Predictions of a model fitted to DFT for materials that may not exist (not first-principles results):

With ML-r2SCAN, we obtain for orthorhombic YMo2SiC (Cmcm) a B_0 of 182 GPa.
Calculations on tetragonal Sr4Ca3Ag (P4/mmm) with ML-r2SCAN yield a B_0 of 16.9 GPa.